Estimated by a model fitted to DFT

Task: estimate the surrogate r2SCAN+rVV10 result for the YAlO3(001)/InAs(110) interface.
Answer: work of separation (WoS) 0.89 J/m²

Q: What does surrogate r2SCAN+rVV10 give for the V(110)/Ca2Al2O5(010) interface (remark: this method failed a lab check: work of separation)?
A: The work of separation (WoS) is 2.56 J/m².

Q: What does surrogate r2SCAN+rVV10 give for the Ir(111)/InBi(102) interface?
A: The work of separation (WoS) is 2.36 J/m².

Task: estimate the surrogate r2SCAN+rVV10 result for V(110)/SiC(10−10) (4H type) (remark: this method failed its lab check).
Answer: interfacial cleavage energy 4.53 J/m²